# Properties predicted by machine learning for materials that may not exist (not simulated directly)

CaNaAs (space group #189), vacancy-mediated Na self-diffusion, ion charge: 1, path: the easiest
functional: ML-HSE06 on a learned potential's paths
diffusion energy barrier: 0.55 eV

LuLiRbCsF6 (space group #225)
functional: ML-r2SCAN meta-GGA
conduction-band effective mass: 0.51 m0

film of largely disordered CuSr on HfO2, with 2 interfacial O atoms per nm²
functional: ML-r2SCAN meta-GGA
remark: a learned potential made the glass
work of separation W_sep without relaxation: 2.84 J/m^2

Pt (110)/ML BiOCl junction
functional: ML-r²SCAN+rVV10 with HSE06 band edges
remark: this method failed a lab check
n-type Schottky barrier: 0.00 eV

InBe9P13 (space group #14), (001)-oriented surface, from the bulk band edges
functional: ML-HSE06 hybrid DFT
ionization potential: 5.16 eV

BaGe5 (space group #191), vacancy-mediated Ge self-diffusion, path: the easiest
functional: ML-r²SCAN on a learned potential's paths
diffusion energy barrier: 0.35 eV

Ba2SrPuO6 (space group P21/c), at 300 K
functional: ML-r²SCAN+U
isotopically pure lattice thermal conductivity: 1.48 W/(m K)

K2Si3O7 (space group P21/c)
functional: ML-r2SCAN meta-GGA
modulus of rigidity: 27.7 GPa

GaN covered by Sc0.9Sn0.1O1.45
functional: ML-r²SCAN with hybrid band edges
remark: a learned potential made the glass; this method failed a lab check
conduction band offset (Sc0.9Sn0.1O1.45 relative to GaN): 1.27 eV

orthorhombic inverse perovskite Ca3SiO (space group #62), Si-site Nb (Nb_Si), growth conditions most conducive to defect formation
functional: ML-r²SCAN with HSE06 band edges
remark: further charges may be stable
formation energy with the Fermi level at midgap: 2.73 eV

interface between Cr (110) and WSi2 (001) (molybdenum disilicide type)
functional: ML-r²SCAN+rVV10
remark: this method failed a lab check
W_sep: 4.22 J/m^2

LiAuBi (space group R3), (01-15) surface
functional: ML-r2SCAN meta-GGA
work function φ: 3.94 eV

Nb3Sb9N2Cl6O16 (space group #164)
functional: ML-r²SCANh
optical dielectric constant: 4.76

Im-3m Fe(110) on R-3m RbPrSe2(10-11)
functional: ML-r²SCAN+rVV10
remark: this method failed a lab check
W_sep: 1.06 J/m^2

GaLa2CaN (space group #123), neutral Ga monovacancy (V_Ga), Ga-rich
functional: ML-r2SCAN meta-GGA
formation enthalpy: 2.38 eV

Cu2Pd2Li (space group #166)
functional: ML-r2SCAN meta-GGA
Drude plasma frequency: 5.76 eV

hexagonal SrIn2P2 (0001) deposited on tetragonal CuAlS2 (101)
functional: ML-r²SCAN+rVV10
remark: this method failed a lab check
W_sep: 1.18 J/m^2

a-Co0.83Sr0.05B0.12
functional: ML-r2SCAN meta-GGA
remark: a learned potential made the glass
ΔEf: 0.09 eV per atom

DyMnGe (space group Pnma)
functional: ML-r2SCAN meta-GGA
Drude plasma frequency: 1.68 eV

RbNbSe3 (space group Cmc21)
functional: ML-r²SCAN+rVV10
effective mass (holes): 0.78 m0

indium(II) sulfide (InS) (space group #58), S-site N (N_S)
functional: an ML model of the study of a defect (r²SCAN, against HSE06's band edges)
remark: further charges may be stable
defect formation energy at mid-gap under the most favorable growth conditions: 2.39 eV

melt-quenched amorphous Si0.67Al0.23Zn0.1O1.785
functional: ML-r²SCAN+rVV10
remark: a learned potential made the glass
ΔEf: -2.90 eV per atom

C2/m As2Te3(201) on Fm-3m MgO(100)
functional: ML-r²SCAN+rVV10
remark: this method failed a lab check
W_sep: 0.31 J/m^2

melt-quenched amorphous aluminum boron oxynitride (B/(Al+B) = 0.27, N/(N+O) = 0.05)
functional: ML-r2SCAN meta-GGA
remark: a learned potential made the glass
ε(0): 7.30